Estimates for ideal, clean interfaces

hexagonal YSi₂ (112̄0) grown on Au (100) / ML-r2SCAN+rVV10 / work of separation per unit area 2.2 J m-2
NdSb (100) grown on K₂Se₃ (110) / ML-r2SCAN+rVV10 (remark: this method failed a lab check: work of separation) / work of separation per unit area 0.6 J m-2
Pm-3m BaNbO3(100) on Pnma IrSi(011) / ML-r2SCAN+rVV10 / work of separation per unit area 2.2 J m-2
Rh (111) grown on Pt₂B (101̄0) / ML-r2SCAN+rVV10 / work of separation per unit area 4.1 J m-2
LaRh₂ (111) grown on Ti₃O (101̄0) / ML-r2SCAN+rVV10 / work of separation per unit area 3.2 J m-2
FeAl₆ (111) grown on Na₂Se (111) / ML-r2SCAN+rVV10 (remark: this method failed a lab check: work of separation) / work of separation per unit area 0.5 J m-2
RuAl (110) grown on β-Co (100) / ML-r2SCAN+rVV10 / work of separation per unit area 4.6 J m-2
Fd-3m PrPt2(110) on P-62m TaN(10-11) / ML-r2SCAN+rVV10 / work of separation per unit area 3 J m-2
Ama2 Sr2SnS4(100) on Fm-3m HfO2(110) / ML-r2SCAN+rVV10 / work of separation per unit area 0.9 J m-2
YbPd (110) grown on BaMg₂Sb₂ (0001) / ML-r2SCAN+rVV10 (remark: this method failed a lab check: work of separation) / work of separation per unit area 1.3 J m-2
CuS₂ (100) grown on CrN (100) / ML-r2SCAN+rVV10 (remark: this method failed a lab check: work of separation) / work of separation per unit area 0.9 J m-2
NbTe₂ (101̄) grown on In (001) / ML-r2SCAN+rVV10 / work of separation per unit area 0.7 J m-2
Cu₃Al (001) grown on Ag₃Sn (100) / ML-r2SCAN+rVV10 / work of separation per unit area 2.2 J m-2
I4/mcm Ta2Ni(110) on I4/mcm Ta2Si(101) / ML-r2SCAN+rVV10 / work of separation per unit area 4.8 J m-2
LaCuO₃ (101̄4) grown on Pt (100) / ML-r2SCAN+rVV10 / work of separation per unit area 2.4 J m-2
Mg₂NF (001) grown on rhombohedral CuAlO₂ (011̄2) / ML-r2SCAN+rVV10 / work of separation per unit area 1.4 J m-2